Estimates, from a fitted model

# ML-estimated formation enthalpy [eV/atom]; ML-estimated average volume per atom [Å³/atom]; ML-estimated polycrystalline bulk modulus [gigapascals]; ML-estimated maximum zone-centre phonon frequency [THz]
BaNbF7 is -3.64 14.52 41.0 20
Bi2Sn2O7 is -1.66 13.36 167 22
Sr15ScSn6As19 is -1.00 28.4 47.1 7.6
LuBr3 is -2.12 33.2 17.7 6.3
Re0.55W0.45O3 is -1.81 13.53 165 29
P4/nmm EuFO is -3.81 13.81 127 14
ScBe (Cmcm, no. 63) is -0.21 15.88 79 14
CsC is -0.02 34.1 14.7 51
ScPW2O8 is -2.58 12.21 135 32
Ge8Se3 is -0.13 22.7 38.9 8.2
Na3Ge2 is -0.19 25.8 25.6 8.0
Ta0.92Ni0.08Cr2 is -0.08 13.82 243 12
Ge0.2987Sn0.6969Te is -0.30 30.5 34.0 3.2
La2HfNiS6 is -1.87 20.8 82 11
Cs3SeCl7 is -1.48 31.8 12.4 9.1
Sc0.6Zr0.4F3.5 is -4.11 14.54 68 20
Cd2Bi3 is -0.01 29.2 40.1 3.4
SrMgH4 is -0.45 12.16 44.0 41
ClCsSe3 is -0.75 33.2 11.4 9.2
Sn0.9Al0.1N0.9 is -0.08 15.95 96 20
La2C2N2 is -1.09 17.26 86 63
Gd8GaCl7 is -1.80 26.7 52 7.0
Sr2PbS4 (Pbam, no. 55) is -1.49 26.0 45.1 9.8
NaPrSe2 is -1.90 27.3 38.1 5.3